Surrogate-model predictions

NiSi(001) with a TaB(010) overlayer by ML-r²SCAN+rVV10 => work of separation 4.55 J/m²
TlCl(100) with a MnSe(100) overlayer by ML-r²SCAN+rVV10 => work of separation 0.35 J/m²
Fe(110) on PtSi(111) (MnP structure) by ML-r²SCAN+rVV10 (remark: this method has passed no lab check, and failed one on pairs that react) => work of separation 3.5 J/m²
R-3 CaSnF6(01-12) on Pnma CaSnO3(001) by ML-r²SCAN+rVV10 => work of separation 1.26 J/m²
Fm-3m ScSe(100) on Pm-3n V3Sb(100) by ML-r²SCAN+rVV10 => work of separation 1.78 J/m²
Ba₂ZnAs₂(110) with a Cr₃C(001) overlayer by ML-r²SCAN+rVV10 (remark: this method failed a lab check: work of separation) => work of separation 1.57 J/m²
Li(100) with a MnIr(110) overlayer by ML-r²SCAN+rVV10 => work of separation 2.6 J/m²
AlGaAs₂(112) [zincblende (110)] with a Mo(110) overlayer by ML-r²SCAN+rVV10 (remark: this method failed a lab check: work of separation) => work of separation 2.71 J/m²
Pd₂Si(0001) with a Zr₂InN(0001) overlayer by ML-r²SCAN+rVV10 => work of separation 4.4 J/m²
InAs(110) with a Sr(0001) overlayer by ML-r²SCAN+rVV10 (remark: this method failed a lab check: work of separation) => work of separation 1.48 J/m²
Al(110) with a RuAl(110) overlayer by ML-r²SCAN+rVV10 => work of separation 3.71 J/m²
Zr₃GeO₈(101) with a Nb(110) overlayer by ML-r²SCAN+rVV10 (remark: this method failed a lab check: work of separation) => work of separation 2.54 J/m²
InGaP₂(112) [zincblende (110)] with a Pt(100) overlayer by ML-r²SCAN+rVV10 (remark: this method failed a lab check: work of separation) => work of separation 3.5 J/m²
Fd-3m PrPt2(110) on P4/mmm CoPt(001) by ML-r²SCAN+rVV10 => work of separation 4.09 J/m²
KErS₂(0001) with a GaP(110) overlayer by ML-r²SCAN+rVV10 => work of separation 0.27 J/m²
AlGaN₂(100) [wurtzite (11-20)] with a NiAs(10-10) overlayer by ML-r²SCAN+rVV10 (remark: this method failed a lab check: work of separation) => work of separation 1.07 J/m²